Estimated by a model fitted to DFT

{"formula": "bixbyite Sc2O3", "case": "Nb on Sc's site next to interstitial N", "xc": "surrogate HSE06", "binding energy (positive if they attract) (Nb_Sc(+2) + N_i(+3) → Nb_Sc–N_i(+5)) [eV]": -1.1}
{"formula": "HfSiO4", "sg": "I41/amd", "case": "Nb_Hf-Re_Si complex", "xc": "ML-estimated HSE06", "complex binding energy with E_F at the conduction band's bottom [eV]": -0.36}
{"formula": "β-Si3N4", "case": "vacant N site and In substituting for Si side by side", "xc": "surrogate HSE06", "binding energy of the neutral pair [eV]": 4.76}
{"formula": "diamond cubic silicon", "sg": "Fd-3m", "case": "interstitial vanadium neighboring a substitutional germanium atom", "xc": "ML-HSE06", "binding energy (positive if they attract) (Ge_Si(0) + vanadium_i(+1) → Ge_Si–vanadium_i(+1)) [eV]": 0.06}
{"formula": "alpha-SnO", "case": "complex of a single Ag atom replacing Sn and the N-on-O substitution at nearest-neighbour separation", "xc": "ML-estimated HSE06", "binding energy of the pair in charge state 0 [eV]": 0.67}
{"formula": "zinc-blende SiGe", "case": "one N atom in an interstitial position and a single S atom replacing Ge on neighbouring sites, an ordered alloy", "xc": "surrogate HSE06", "pair binding energy at total charge -1 [eV]": 1.02}
{"formula": "monoclinic HfO2", "sg": "P21/c", "case": "1NN complex of one Fe atom in place of a host Hf atom with Lu at a site normally held by Hf", "xc": "ML-estimated HSE06", "complex binding energy for total charge +2 [eV]": 0.23}
{"formula": "wurtzite AlN", "sg": "P63mc", "case": "Al vacancy beside Si on the N site", "xc": "ML-HSE06", "pair binding energy for a Fermi level at the conduction band's bottom [eV]": -0.37}
{"formula": "CuAu-I ordered InGaAs2", "case": "Be on the In sublattice in the first coordination shell of the Zn-on-Ga substitution, an ordered alloy", "xc": "ML-predicted HSE06", "pair binding energy for a Fermi level at the conduction band's bottom [eV]": -0.27}
{"formula": "hexagonal GaN", "case": "nearest-neighbor pair of a Be atom at an interstitial site and a Ni atom occupying a Ga site", "xc": "surrogate HSE06", "energy lowering upon pairing, Ni_Ga(-1) + Be_i(+2) → Ni_Ga–Be_i(+1) [eV]": 1.5}
{"formula": "bixbyite In2O3", "sg": "Ia-3", "case": "Nb_In substitution paired with Si in place of one O atom", "xc": "ML-HSE06", "neutral binding energy [eV]": 1.77}
{"formula": "HfZrO4", "sg": "Pc", "case": "Si at a site normally held by Hf paired with the P_Zr substitutional defect at nearest-neighbour distance, an ordered alloy", "xc": "ML-HSE06", "complex binding energy, P_Zr(+1) + Si_Hf(0) → P_Zr–Si_Hf(+1) [eV]": 0.91}
{"formula": "sinoite (Si2N2O)", "case": "1NN complex of substitutional O on the N site with the Li interstitial", "xc": "ML-HSE06", "energy released by the reaction O_N(-1) + Li_i(+1) → O_N–Li_i(0) [eV]": 2.11}
{"formula": "4H-SiC", "case": "substitutional Ta on the Si site immediately neighbouring one Cl atom in place of a host C atom", "xc": "ML-HSE06", "charge-conserving binding energy for Cl_C(+2) + Ta_Si(+1) → Cl_C–Ta_Si(+3) [eV]": 0.43}
{"formula": "α-Ge", "case": "Ga_Ge-Cr_i pair", "xc": "surrogate HSE06", "binding energy evaluated at the valence band's top [eV]": 0.81}
{"formula": "zircon, ZrSiO4", "case": "Mg atom occupying a Zr site paired with Ta at a Si site", "xc": "estimated HSE06", "energy lowering upon pairing, Mg_Zr(+1) + Ta_Si(+1) → Mg_Zr–Ta_Si(+2) [eV]": 0.13}